Crystal; Symmetry; Method; Result
Cu5MgGa2; Pmm2, #25; ML-r2SCAN; G 42.5 GPa
Nb6PtSn(100) slab; Pm-3, #200; ML-r2SCAN; surface energy σ 2.22 J/m2
PdMgVO4; Cmcm, #63; ML-r2SCAN; incompressibility 136 GPa
TmSc3O6; Pnma, #62; ML-r2SCAN; formation energy from the elements -3.87 eV/atom